Values estimated by a neural network for materials that may not exist (not first-principles results).

FrAuCl4 (C2/c) by ML-HSE06 => optical anisotropy Δn 0.167
KH2PO4 (Fdd2, orthorhombic), at 300 K by ML-r2SCAN => c-axis lattice thermal conductivity 1.46 W/(m·K)
WScIn2Sn4O12 (P1, triclinic) by ML-r2SCAN => atomic volume 14.3 Å³ per atom
PbV3O9 (Cc) by ML-r2SCAN+U and HSE06 => ν of the strongest IR band 762 cm^-1
Sr10Rb5As3P2I10 (Pc, monoclinic) by ML-r2SCAN shifted to the HSE06 gap => double refraction at long wavelengths 0.0229
CeNa2BrCl5 (P21/c, monoclinic) by ML-r2SCAN+rVV10 shifted to the HSE06 gap => refractive index in the long-wavelength limit 1.84
IrTlBrCl6 (P1, triclinic) by ML-r2SCAN+rVV10 shifted to the HSE06 gap => refractive index in the long-wavelength limit 2.52
Ca2Ni4GeGa3 (P-4m2, tetragonal) by ML-r2SCAN => R(650 nm) 67.0 %
C26H22Ho2Br6O4 (P-1) by ML-r2SCAN shifted to the HSE06 gap + spin-orbit coupling => refractive index at a wavelength of 589 nm 1.93
Pd2ZnHf (P4/mmm, tetragonal) by ML-r2SCAN => figure of merit ρλ along the optimal transport axis 10.1 ×10⁻¹⁶ Ω m²
IrZn2CdO6 (C2/c, monoclinic) by ML-r2SCAN => band gap pressure coefficient -6 meV/GPa
Ga4Zn5La2 (Fmmm, orthorhombic) by ML-r2SCAN => lowest bare plasma energy over all polarisations 3.43 eV
ZnLu2Se4 (Fd-3m, cubic) by ML-DD-r2SCANH with spin-orbit coupling => E_g^dir − E_g (DD-r2SCANH) 0.000 eV
Ba5Si8O21 (Cc, monoclinic) by ML-r2SCAN => stabilisation energy of the electron polaron 161 meV
ScBa3Te2O9 (P-3m1, trigonal) by ML-r2SCAN => R(550 nm) 16.5 %
TiZrGe2N4 (I41/acd, tetragonal), (101)-oriented surface by ML-r2SCAN => half the trace of the surface stress tensor (tensile positive) 0.65 N/m